These calculated values have been blurred a little, so none is exact.

In the case of migration of the Al(Pt)–V(Pt) pair in platinum (Pt), the vacancy formation energy from approximate DFT-r2SCAN is 0.58 eV.
This section concerns the Ge–vacancy complex (Ge(Zr)–V(O)) in monoclinic zirconia, whose binding energy (positive if they attract) (between neutral defects) in approximate DFT-HSE06 is about 2.44 eV.
Approximate DFT-r2SCAN | a Σ27(115) grain boundary in Cu with S in hole 1 | segregation energy per defect | about -0.10 eV
Within the approximate DFT-HSE06 approximation, the migration barrier (in all three dimensions) for B migration by the interstitial mechanism in InP (F-43m, zinc-blende, charge +3) (remark: The lowest form's or the saddle's largest moves, in the smaller cell and then in HSE06, add up to over 0.8 Å, so HSE06's value is less sure) takes the value about 1.00 eV.
Our approximate DFT-HSE06 estimate of the binding energy (positive if they attract) (between neutral defects) for the B–vacancy complex (B(Al)–V(Al)) in aluminum nitride (AlN) (remark: B_Al–v_Al can rearrange into a lower defect; v_Al can rearrange into a lower defect) is about 0.4 eV.
Evaluating the unrelaxed work of separation for a crystalline Ir/a-Al2O3 gate stack, with 4.5 O/nm² at the interface (remark: a learned potential made the glass) with approximate DFT-r2SCAN gives 1.1 J/m².
Note that the approximate r2SCAN+rVV10 with HSE06 band edges hole barrier from the lower sheet into the upper for monolayer GeI2 stacked on monolayer MoS2 (remark: this method failed a lab check: barrier for holes) is -0.3 eV.
Checked the approximate DFT-r2SCAN segregation energy (from the interior of GaAs) for a substitutional B impurity (Al or Ga site) at the Al0.25Ga0.75As/GaAs(001) interface (0.78·10¹⁴ at./cm²) and got about 0.04 eV.
The value we adopt for the approximate DFT-HSE06 binding energy (positive if they attract) (F_O(+1) + v_Ge(-1) → F_O–v_Ge(0)) of the F–vacancy complex (F(O)–V(Ge)) in alpha-quartz germanium dioxide (No. 152) (remark: F_O–v_Ge can rearrange into a lower defect; v_Ge can rearrange into a lower defect) is 3.28 eV.
We consider ZrS2 on Mo0.75W0.25Te2 (remark: unreliable, as it has next to no gap), for which the approximate r2SCAN+rVV10 with HSE06 band edges electron barrier from the lower sheet into the upper is -1.29 eV.
Modelling the AlAs/GaAs0.875Sb0.125 heterojunction, pseudomorphic on GaAs(110) with approximate HSE06 + SOC, one finds that the electron barrier from the first layer into the second is about -0.12 eV.
Property: transition level above valence band (+3/+2); system: the F–vacancy complex (F(O)–V(O)) in ordered Hf0.5Zr0.5O2 (No. 7, ordered mixed crystal); approximate PBE0 value: about 4.06 eV.
The work of separation for tetragonal Ni3P (110) on top of hexagonal TaB2 (10-12), according to approximate r2SCAN+rVV10, is 4.6 J/m².
For a system consisting of the Ge-site S impurity in the amorphous overlayer of Ti0.50(Si,Ge)0.50/Si0.5Ge0.5 contact sample #20 (site #2, neighbors Ti ×2, Ge ×2, Si ×2) (remark: the film changed), the approximate HSE06 + SOC shift of the electron barrier is about 0.00 eV.
Our approximate DFT-HSE06 estimate of the partition energy (inside Si0.75Ge0.25 less inside Si) for Al in place of Ge or Si at the interface of Si0.75Ge0.25 on Si(110) (1.19×10¹⁴ per cm²) (remark: the alloy is an ordered stand-in) is about -0.05 eV.
